compound; method; remark; per-atom formation energy [eV/atom]
non-crystalline Ga0.87Si0.13O1.57; ML-r2SCAN+rVV10; a learned potential made the glass; -2.1
non-crystalline Ge0.7Sb0.18Se0.12; ML-r2SCAN+rVV10; a learned potential made the glass; 0.1
non-crystalline Zr0.77La0.11Y0.12O1.89; ML-r2SCAN+rVV10; a learned potential made the glass; -3.7
non-crystalline In0.37Zn0.3Nb0.27Ga0.06O1.62; ML-r2SCAN+rVV10; a learned potential made the glass; -2.1
amorphous Zr65Al14Si13Ta8 oxide; ML-r2SCAN+rVV10; a learned potential made the glass; -3.5
non-crystalline Al0.42Y0.3Si0.28O1.64; ML-r2SCAN+rVV10; a learned potential made the glass; -3.4
amorphous Zr76Si24 oxynitride with 40% N; ML-r2SCAN+rVV10; a learned potential made the glass; -2.7
non-crystalline Al0.68La0.29Zr0.03O1.51; ML-r2SCAN+rVV10; a learned potential made the glass; -3.4
a-Co0.77Ta0.08P0.15; ML-r2SCAN meta-GGA; a learned potential made the glass; -0.1
a-Fe0.59Co0.23Hf0.18; ML-r2SCAN meta-GGA; a learned potential made the glass; 0.0
non-crystalline B0.59In0.26Zr0.15O1.58; ML-r2SCAN+rVV10; a learned potential made the glass; -2.5
amorphous Si92Ge8 oxynitride with 71% N; ML-r2SCAN+rVV10; a learned potential made the glass; -1.5